Wherever a method is named below, the value is a machine-learned estimate of what it would give, not a calculation or measurement. Some random noise has been added.

Property: binding energy (neutral pair from neutral constituents, positive if bound); system: Au on Ge's site next to interstitial Nb in diamond-cubic Ge (Fd-3m); ML-DFT-HSE06 value: 1.89 eV.
The ML-DFT-HSE06 functional places the complex binding energy for neutral defects (> 0 is attractive) for a pair made of B on a lattice site and a Sc interstitial defect in diamond cubic Si (Fd-3m, no. 227) at 1.5 eV.
In this work, the sequential binding energy (energy with which the preformed neutral cluster holds one further neutral interstitial) for vanadium at an interstitial site trapped by a complex of one vacancy and one P on adjoining lattice sites in diamond-cubic germanium at the ML-DFT-HSE06 level is 3.97 eV.
Within ML-DFT-HSE06, the binding energy of the complex (energy released on pairing) for neutral defects for the Bi_Ge-Cr_i complex in zinc-blende SiGe (ordered alloy) comes to about 0.01 eV.
The table lists the ML-DFT-HSE06 stepwise interstitial binding energy for a single P2V defect in Ge with a single niobium interstitial attached (remark: all defects neutral) as 3.5 eV.
If ML-DFT-HSE06 is used for As on Ge's site next to Hf on Ge's site in zinc-blende SiGe (F-43m, an ordered alloy), the resulting binding energy Eb for neutral defects (positive if bound) is about 1.02 eV.
This section concerns the Cd-Mg pair (CdSi–MgSi) in Si, whose binding energy E_b (neutral pair from neutral constituents, energy released on pairing) in ML-DFT-HSE06 is 1.1 eV.
With ML-DFT-HSE06, the E_bind (energy released on pairing) for neutral pair from neutral constituents for the palladium–hydrogen complex (PdGe–HGe) in diamond-cubic germanium (Fd3̄m) is 1.72 eV.
For a vacancy of Ge next to Na on Ge's site in diamond-cubic Ge (Fd-3m), ML-DFT-HSE06 gives the binding energy (positive = bound) for neutral pair from neutral constituents as 2.28 eV.
